Compound & Space group & Method & Elastic stiffness constant C$_{11}$ [GPa] \\
\hline
Pd$_2$Ni$_2$TiHf$_2$P$_4$ & I4/mmm, no. 139 & ML-DFT (r2SCAN) & 263 \\
Zn$_3$BSe & R32, no. 155 & ML-DFT (r2SCAN) & 130 \\
RaH$_2$SiP$_4$O$_{14}$ & P$\bar{3}$m1, no. 164 & ML-DFT (r2SCAN) & 147 \\
MgCa$_3$ & Fm$\bar{3}$m, no. 225 & ML-DFT (r2SCAN) & 29 \\
Pt$_6$RuRe$_3$La$_3$Se$_2$ & I4/mmm, no. 139 & ML-r²SCAN+rVV10 & 249 \\
ordered Mg$_{0.5}$Zn$_{2.5}$Pt & Immm, no. 71 & ML-DFT (r2SCAN) & 149 \\
WClGa$_5$ & P4/mmm, no. 123 & ML-DFT (r2SCAN) & 137 \\
Zn$_2$MgS$_3$ & P2$_1$/c, no. 14 & ML-r²SCAN+rVV10 & 102 \\
Ni$_5$GeSb & P4/mmm, no. 123 & ML-DFT (r2SCAN) & 244 \\
Cu$_{10}$Ga$_{13}$Ti$_6$Ca$_{28}$ & P$\bar{1}$, no. 2 & ML-DFT (r2SCAN) & 73 \\
CrLu$_2$LaO & P4/mmm, no. 123 & ML-DFT (r2SCAN) & 143 \\
ScSr$_8$ & I4/mmm, no. 139 & ML-DFT (r2SCAN) & 24 \\
Nb$_8$In & I4/mmm, no. 139 & ML-DFT (r2SCAN) & 224 \\
Ag2BS3 & Cmc21 & ML-DFT (r2SCAN) & 90 \\
SnRhCoMn & F$\bar{4}$3m, no. 216 & ML-DFT (r2SCAN) & 226 \\
GaZnCo$_2$ & I4/mmm, no. 139 & ML-DFT (r2SCAN) & 233 \\
Au$_5$Pd$_4$ & Immm, no. 71 & ML-DFT (r2SCAN) & 225 \\
ThFeC2 & P41 & ML-DFT (r2SCAN) & 288 \\
Zr3Ag4Zn2 & Cccm & ML-r²SCAN+rVV10 & 176 \\
Rh$_2$Ag$_3$V$_3$Ti$_6$ & P$\bar{3}$m1, no. 164 & ML-DFT (r2SCAN) & 226 \\
In8Au3N & R3 & ML-DFT (r2SCAN) & 98 \\
N5H6Cl2S5 & P-1 & ML-r²SCAN+rVV10 & 31 \\
Ga$_4$Ir$_2$Sc$_3$ & C2/m, no. 12 & ML-DFT (r2SCAN) & 189 \\
Ga$_4$Sr$_3$ & Immm, no. 71 & ML-DFT (r2SCAN) & 71 \\
Sc2Al10Mo3Pd15 & P-6 & ML-DFT (r2SCAN) & 256 \\
PtHf$_3$Ba$_2$ & R$\bar{3}$m, no. 166 & ML-DFT (r2SCAN) & 84 \\
InLaSb & I4/mmm, no. 139 & ML-r²SCAN+rVV10 & 84 \\
ZrMnSe$_3$ & C2/m, no. 12 & ML-DFT (r2SCAN) & 77 \\
Zn$_2$Ni & C2/m, no. 12 & ML-DFT (r2SCAN) & 223 \\
IrTi$_3$Zr$_4$O$_{16}$ & P$\bar{1}$, no. 2 & ML-DFT (r2SCAN) & 337 \\
ScZrY$_2$P & P4/mmm, no. 123 & ML-DFT (r2SCAN) & 120 \\
Cs3Hf6ThBrN10 & P-1 & ML-r²SCAN+rVV10 & 216 \\